compound, space group, system, method, remark, result
"non-crystalline SiSrLaON (22.8 at.% Si, 13.9 at.% Sr, 5.5 at.% La, 37.5 at.% O and 20.2 at.% N)", -, -, an ML model of a learned potential, -, density (d) 3.94 g/cc
Sn2BMo14S33, Cm, -, ML-r²SCAN+D4, -, bulk elastic modulus 43.1 GPa
As₁₆K₁₄Mg₇MnZn₇, P1̄, -, ML-DFT (r2SCAN), -, ion-clamped dielectric constant (r²SCAN) 7.50
HfO₄Zn₂, P3₁, -, ML-DFT (r2SCAN), -, estimated energy band gap 2.94 eV
Al₆As₄O₁₅, C222₁, "N_O center, in the growth regime where the defect forms most readily", ML-r²SCAN with HSE06 band edges, further charges may be stable, defect formation energy E^f for a mid-gap Fermi level 2.85 eV
GaSb/Hg₀.₃₁₂₅Mg₀.₆₈₇₅Se on GaSb(001), -, -, ML-HSE06 + SOC, this method failed a lab check, conduction-band edge of Hg₀.₃₁₂₅Mg₀.₆₈₇₅Se above that of GaSb -0.38 eV
La₂MoS₃, C2/m, -, ML-DFT (r2SCAN), -, formation enthalpy -1.82 eV atom⁻¹
amorphous Hf71Pb22Zr7 oxide, -, -, ML-r²SCAN+rVV10, a learned potential made the glass, tensile modulus 104 GPa
Zr₂Rh/AlGaN₂(0001̄), -, -, ML-r²SCAN with HSE06 band edges, this method failed a lab check, Ec − EF at the interface 1.60 eV
CuAu(101)/Zr-ended Zr₂SnC(0001) (211 MAX structure) interface, -, -, ML-r²SCAN+rVV10, this method failed a lab check, work of separation W_sep 3.95 J/m^2
LiMnNb₃O₁₆Sc₃, Cm, -, ML-DFT (r2SCAN), without LO-TO splitting, highest-frequency Γ mode without LO–TO splitting 875 cm-1
SrSiF6, Fm-3m, -, ML-DFT (r2SCAN), -, bulk elastic modulus 61 GPa